Surrogate-model predictions

With ML-predicted HSE06, we obtain for Cu in place of one Ge atom next to La in place of one Ge atom in hexagonal GeO2 a binding energy of the complex formed via Cu_Ge(-1) + La_Ge(-1) → Cu_Ge–La_Ge(-2) of 0.55 eV. With estimated HSE06, we obtain for a complex of the Ag-on-In substitution and substitutional Na on the In site at nearest-neighbour separation in crystalline InGaZnO4, with Ga and Zn ordered in rows a complex binding energy, Ag_In(0) + Na_In(-1) → Ag_In–Na_In(-1) of 0.63 eV. With ML-predicted HSE06, we obtain for an interstitial O atom and Ag substituting for Ga side by side in wurtzite GaN (space group P63mc) a binding energy (positive if they attract) (Ag_Ga(0) + O_i(+1) → Ag_Ga–O_i(+1)) of 0.85 eV. Calculations on Se on the O site paired with a O vacancy [0] in ZnO (space group P63mc) (wurtzite) with surrogate HSE06 yield a migration barrier of 2.9 eV. With surrogate HSE06, we obtain for a complex of interstitial Cl and one Se atom in place of a host Ge atom at nearest-neighbour separation in germanium (remark: shallow levels aren't counted) a ε(+2/+1) above the valence band maximum of 0.01 eV. Calculations on a nearest-neighbor pair of Y at an Al site and Sr at a La site in rhombohedral LaAlO3 with ML-predicted HSE06 (remark: shallow levels aren't counted) yield a transition level for 0/-1 relative to the VBM of 0.47 eV. Calculations on a complex of a Fe_Si substitution and an extra, interstitial C atom in alpha-quartz SiO2 (space group P3221) with ML-estimated HSE06 (remark: shallow levels aren't counted) yield a +2/+1 level relative to the VBM of 0.26 eV. With surrogate HSE06, we obtain for the O_Si-Na_i pair in 3C-SiC a fixed-charge binding energy (q = 0) of 1.19 eV.